Estimated by a model fitted to DFT

Within ML-HSE06, the complex formed by hafnium-site tin and an interstitial nitrogen atom in monoclinic hafnia is found to have an E_bind (> 0 is attractive) for neutral defects of 0.17 eV.

Within ML-estimated HSE06, S on C's site next to interstitial Be in 4H-SiC (P63mc) is found to have an E_bind (> 0 is attractive) for S_C[2+] + Beᵢ[2+] → (S_C–Beᵢ)[4+] of -1.9 eV.

Within surrogate HSE06, the complex formed by oxygen-site arsenic and gallium-site silicon in monoclinic gallium(III) oxide is found to have an E_bind (> 0 is attractive) for As_O[5+] + Si_Ga[+] + h⁺ → (As_O–Si_Ga)[7+] of -1.57 eV.

Within surrogate HSE06, the complex formed by aluminum-site scandium and aluminum-site tin in wurtzite aluminum nitride is found to have an E_bind (> 0 is attractive) for Sc_Al[0] + Sn_Al[+] → (Sc_Al–Sn_Al)[+] of -0.02 eV.

The complex formed by zinc-site silver and zinc-site yttrium in wurtzite zinc(II) oxide was studied in ML-estimated HSE06, where its E_bind (> 0 is attractive) for p-type limit, E_F = E_v equals -0.13 eV.

B on Zr's site next to Ta on Zr's site in monoclinic ZrO2 (P21/c) was studied in ML-estimated HSE06, where its E_bind (> 0 is attractive) for B_Zr[2-] + Ta_Zr[0] → (B_Zr–Ta_Zr)[2-] equals 0.38 eV.

Ca on Ga's site next to interstitial Cr in wurtzite GaN (P63mc) was studied in ML-HSE06, where its E_bind (> 0 is attractive) for Ca_Ga[-] + Crᵢ[3+] → (Ca_Ga–Crᵢ)[2+] equals 2.02 eV.

Within ML-HSE06, the complex formed by oxygen-site chlorine and an interstitial manganese atom in quartz-type germania is found to have an E_bind (> 0 is attractive) for neutral defects of 1.04 eV.